Estimates, from a fitted model

Columns: ML-estimated bandgap [eV]; ML-estimated average atomic volume [Å³ per atom]; ML-estimated Debye characteristic temperature [K]
Mn0.09Co2.91P2O8: 3.9 11.7 461
Li0.5Rb0.5O2: 1.7 15.2 249
Cs3Sb0.49Bi1.51Cl9: 2.9 33 145
Cu0.1Sn0.9O2 (Pbcn): 3.3 11.7 502
TaCl2O: 1.7 20 218
LaReMoO8: 3.1 15.6 272
NdAgZnP1.3N0.7: 0.9 17.9 306
Y2V2FSe9: 0.9 23 210